Approximate values from a learned model for materials that may not exist (not first-principles results)

ML-DFT-r2SCAN run on MgSnRu2 in P4/mmm finished: unscreened plasma energy of free electrons = 6.32 eV
ML-DFT-r2SCAN run on Br₃Co₃Mn₂Sb₂ in P6̄m2, hexagonal finished: unscreened plasma energy of free electrons = 1.85 eV